At the ML-r2SCAN level, Ti5Si3 on GaN(000-1) shows a specific interfacial energy of 0.4 J m⁻².